Estimates, from a fitted model

# ML-estimated atomic volume Ω [Å³/atom]; ML-estimated formation energy [eV per atom]; ML-estimated Debye temperature [K]; ML-estimated hardness [HV]
HoNiSn3: 22.1, -0.53, 230, 295
Fe8Cl3O10: 13.59, -1.55, 370, 527
RbSmSb4O12: 14.13, -2.05, 400, 717
HgC3NBrO3: 17.74, -0.52, 160, 161
KTl2As3Se6: 28.4, -0.37, 150, 56
Ca3B10Br2O17: 11.32, -2.80, 540, 650
EuPIr3: 16.51, -0.71, 230, 708
CaCuSeO: 18.23, -1.61, 260, 242
OsI6: 38.7, -0.06, 99, 87
Tl2NaSmCl6 (Fm-3m): 29.0, -1.89, 160, 63
Ag2SeNF11: 14.35, -1.21, 150, 71
SmRu2Si10: 15.63, -0.37, 530, 1018
Y2Au17: 17.92, -0.31, 160, 214
Sr6Ga5FeO15: 14.44, -2.65, 390, 646
Pb2SnSe2S2: 26.9, -0.47, 170, 74
SbPF8: 15.42, -2.57, 190, 145
Rh5Re24: 14.48, -0.14, 420, 694
Na3AsSZr15: 22.1, -0.38, 280, 416
YAg2: 21.1, -0.29, 250, 133
HoTb: 31.3, -0.07, 170, 54
Sn2.1Pb0.9PO4F3: 16.68, -2.17, 220, 259
Sr4I6S: 37.6, -2.04, 150, 79
PrRe3H6O15: 12.97, -1.67, 270, 270
ZrNb4Al2WO18: 12.19, -2.96, 510, 964
SnI6C2NF5: 28.5, -0.78, 120, 106
RbCa2N15 (Pnma): 14.78, 0.03, 330, 213
K2In2GeSe6: 30.2, -0.87, 160, 168
Ba3Sc0.8Al0.2CO3F7: 15.23, -3.62, 290, 271
Re2Bi4O13: 13.93, -1.50, 270, 413
As0.99P0.01H8N4Cl: 10.31, -0.20, 300, 82
Co2ZrC8Cl2O8: 19.01, -1.01, 270, 365
NaLiFeAsO4F (Pnma): 11.68, -2.04, 440, 346